Surrogate-model predictions

{"formula": "P213 RhSi(110) on Pnma CaZrO3(001)", "xc": "ML-r2SCAN+rVV10", "remark": "this method failed a lab check: work of separation", "work of separation (WoS) [J m-2]": 1.36}
{"formula": "AgMg(110)–HfO2(101) (tetragonal zirconia structure) interface", "xc": "ML-r2SCAN+rVV10", "remark": "this method failed a lab check: a work of adhesion's change between two substrates", "interfacial cleavage energy [J m-2]": 0.97}
{"formula": "Fd-3m NdPt2(100) on P4/nmm LaCuOSe(102)", "xc": "ML-r2SCAN+rVV10", "remark": "this method failed a lab check: work of separation", "work of separation (WoS) [J m-2]": 1.67}
{"formula": "R-3m As(0001) on P63/mmc PtSb(10-10)", "xc": "ML-r2SCAN+rVV10", "work of separation (WoS) [J m-2]": 0.45}
{"formula": "Fm-3m TaN(100) on Fm-3m Ca(100)", "xc": "ML-r2SCAN+rVV10", "work of separation (WoS) [J m-2]": 1.4}
{"formula": "Pm-3m MgPd(111) on Pm-3m ScRh3(100)", "xc": "ML-r2SCAN+rVV10", "work of separation (WoS) [J m-2]": 3.3}
{"formula": "Fd-3m Ti2C(111) on Fm-3m Rh(110)", "xc": "ML-r2SCAN+rVV10", "work of separation (WoS) [J m-2]": 6.11}
{"formula": "I4/mmm MoSi2(110) on P63/mmc AuSn(0001)", "xc": "ML-r2SCAN+rVV10", "work of separation (WoS) [J m-2]": 2.8}
{"formula": "Fm-3m Pb(100) on Im-3m Na(111)", "xc": "ML-r2SCAN+rVV10", "work of separation (WoS) [J m-2]": 0.86}
{"formula": "Pm-3m TiRu(110) on R-3m HgIn(01-12)", "xc": "ML-r2SCAN+rVV10", "work of separation (WoS) [J m-2]": 2.68}
{"formula": "R3m GeTe(11-20) on Fd-3m MgRh2O4(110)", "xc": "ML-r2SCAN+rVV10", "work of separation (WoS) [J m-2]": 1.86}
{"formula": "P63/mmc Ti(10-10) on I4/mcm CuAl2(211)", "xc": "ML-r2SCAN+rVV10", "work of separation (WoS) [J m-2]": 3.73}
{"formula": "Pm-3m ZrRh3(100) on Pm-3m TiIr3(100)", "xc": "ML-r2SCAN+rVV10", "work of separation (WoS) [J m-2]": 6.74}
{"formula": "P3112 V6C5(0001) on Fm-3m HoTe(100)", "xc": "ML-r2SCAN+rVV10", "work of separation (WoS) [J m-2]": 2.2}
{"formula": "Pnnm CrB4(001) on Fm-3m Na2S(111)", "xc": "ML-r2SCAN+rVV10", "remark": "this method failed a lab check: work of separation", "work of separation (WoS) [J m-2]": 0.66}
{"formula": "Pm-3m FeNi3(100) on I4/m Ta4N5(001)", "xc": "ML-r2SCAN+rVV10", "work of separation (WoS) [J m-2]": 2.86}